Formula & Space group & Case & Method & Remark & Result \\
\hline
Al–La–Bi–O–N glass (20.4 at.% Al, 14.4 at.% La, 11.6 at.% Bi, 22 at.% O and 31.7 at.% N) & - & - & ML-r2SCAN with HSE06's shift & a learned potential made the glass; this method failed a lab check & estimated Tauc gap 2.82 eV \\
orthorhombic ordered Na$_{0.5}$Li$_{0.5}$B$_{2}$F$_{8}$ & No. 18 & - & ML-HSE06 & - & electronic permittivity 1.86 \\
rhombohedral TlS$_{2}$IO$_{8}$ & No. 160 & - & ML-r2SCAN and HSE06 & - & electronic permittivity 3.04 \\
LaZn3In4Ni13Ru & Cmcm & neutral Ru vacancy, Ru-rich & ML-r2SCAN & - & formation energy 0.91 eV \\
cubic titanium mononitride & No. 225 & - & ML-r2SCAN & - & formation energy -1.95 eV per atom \\
KCaF3 & Pm-3m & (210) surface, from the bulk band edges & ML-HSE06 & - & ionization potential 8.23 eV \\
orthorhombic Y$_{3}$VPt$_{2}$GaSn$_{2}$ & No. 38 & - & ML-r2SCAN & - & formation energy -0.96 eV per atom \\
orthorhombic Ta$_{5}$Si$_{3}$Ni$_{6}$Ge$_{2}$Pt$_{4}$ & No. 63 & - & ML-r2SCAN & - & estimated band gap 0.00 eV \\
triclinic calcium metagermanate & No. 2 & Li substitutional on Ca (LiCa) & ML-r2SCAN with HSE06 band edges & further charges may be stable & transition level above valence band (0/-1) 1.66 eV \\
tetragonal Ni$_{3}$Ta & No. 123 & Ta and Ni on each other's sites, charge: 0 & ML-r2SCAN & - & energy to exchange two nearby atoms 2.03 eV \\
orthorhombic Sc$_{3}$HfTa$_{2}$N$_{6}$ & No. 63 & neutral N vacancy (VN), μ_N at the N-rich limit & ML-r2SCAN & - & formation energy 3.46 eV \\
In$_{0.1875}$Al$_{0.125}$Ga$_{0.6875}$As/In$_{x}$Ga$_{1-x}$P (x = 0.5) heterojunction (substrate: In$_{0.0625}$Ga$_{0.9375}$As(001)) & - & - & ML-HSE06 + SOC & this method failed a lab check & hole barrier from the first layer into the second 0.45 eV \\